crystal & theory & remark & work of separation [J/m²] \\
\hline
TaC(100) on top of cubic C(100) & ML-r²SCAN+rVV10 & this method failed a lab check & 3.10 \\
YRh$_2$(111) on top of MgI$_2$(0001) & ML-r²SCAN+rVV10 & this method failed a lab check & 0.59 \\
KLaO$_2$(0001) on top of SiO$_2$(101) [I$\bar{4}$2d] & ML-r²SCAN+rVV10 & this method failed a lab check & 0.65 \\
Ti$_2$AlC(0001) on top of LiOH(001) & ML-r²SCAN+rVV10 & this method failed a lab check & 1.08 \\
InP(100) on top of SrO(100) & ML-r²SCAN+rVV10 & this method failed a lab check & 0.81 \\
FeP$_2$(001) on top of AlN(11$\bar{2}$0) & ML-r²SCAN+rVV10 & this method failed a lab check & 2.38 \\
Au(100) on top of TiSi(001) & ML-r²SCAN+rVV10 & this method failed a lab check & 2.86 \\
hexagonal NbN(10$\bar{1}$0) on top of Cu$_3$Ge(001) & ML-r²SCAN+rVV10 & this method failed a lab check & 1.53 \\
Bi$_2$OS$_2$(001) on top of Bi$_2$TeO$_5$(100) & ML-r²SCAN+rVV10 & this method failed a lab check & 0.43 \\
Pt(110) on top of NaTmS$_2$(10$\bar{1}$1) & ML-r²SCAN+rVV10 & this method failed a lab check & 1.76 \\
PrHg(110) on top of CdTe(111)B & ML-r²SCAN+rVV10 & this method failed a lab check & 1.49 \\
MgSe(100) on top of PdS$_2$(001) & ML-r²SCAN+rVV10 & this method failed a lab check & 0.41 \\